Output of a DFT surrogate for possibly hypothetical materials

ML-DFT (r2SCAN) gives a neutral Hf monovacancy (V_{Hf}) in orthorhombic FeHfSi3 (Amm2) (Hf-rich) an energy of formation of 3.60 eV.
ML-DFT (r2SCAN) predicts that a neutral Cu monovacancy (V_{Cu}) in monoclinic Cu5Y8 (P2_1/c) (Cu-rich) has an energy of formation of 0.68 eV.
ML-DFT (r2SCAN) gives a neutral Te monovacancy (V_{Te}) in trigonal CaCrO6Te (P-31c) (Te-rich) an energy of formation of 6.23 eV.
ML-DFT (r2SCAN) gives a neutral Pd monovacancy (V_{Pd}) in monoclinic CoPd3Si4 (P2_1/m) (Pd-rich) an energy of formation of 2.02 eV.
ML-DFT (r2SCAN) gives a neutral Bi monovacancy (V_{Bi}) in triclinic BiO16Ru3Zr4 (P-1) (Bi-rich) an energy of formation of 3.87 eV.
ML-DFT (r2SCAN) gives a neutral O monovacancy (V_{O}) in rhombohedral GeNi8O24Ti7 (R3) (O-rich) an energy of formation of 4.68 eV.
ML-DFT (r2SCAN) gives a neutral Ti monovacancy (V_{Ti}) in cubic Fe7Sn16Ti6 (Fm-3m) (Ti-rich) an energy of formation of 0.78 eV.
ML-DFT (r2SCAN) predicts that a neutral Fe monovacancy (V_{Fe}) in tetragonal Fe2GeRh (P4/mmm) (Fe-rich) has an energy of formation of 0.61 eV.
ML-DFT (r2SCAN) predicts that a neutral Sn vacancy in Ni2IrSn4 (R-3m) (Sn-rich) has an energy of formation of 2.21 eV.
ML-r2SCAN+U gives a neutral O vacancy in Sr10Fe5WMo4O30 (P-1) (O-rich) an energy of formation of 4.33 eV.
ML-DFT (r2SCAN) gives a neutral Ag monovacancy (V_{Ag}) in orthorhombic AgCaMg4 (Pmma) (Ag-rich) an energy of formation of 1.24 eV.
ML-DFT (r2SCAN) gives a neutral Pd monovacancy (V_{Pd}) in trigonal PdTe2Ti (P-3m1) (Pd-rich) an energy of formation of 0.26 eV.
ML-r2SCAN+rVV10 gives a neutral Se monovacancy (V_{Se}) in hexagonal ordered W0.75Mo0.25Se2 (P-6m2) (Se-rich) an energy of formation of 3.11 eV.
ML-r2SCAN+rVV10 predicts that a neutral S monovacancy (V_{S}) in rhombohedral ordered GeS0.875Se0.125 (R3m) (S-rich) has an energy of formation of 2.30 eV.
ML-r2SCAN+rVV10 gives a neutral Zn monovacancy (V_{Zn}) in orthorhombic ordered Mg0.5Zn0.5S (Pmn2_1) (Zn-rich) an energy of formation of 4.96 eV.
ML-r2SCANh predicts that a neutral Sr monovacancy (V_{Sr}) in rhombohedral CuInNiSr (R3m) (Sr-rich) has an energy of formation of 2.79 eV.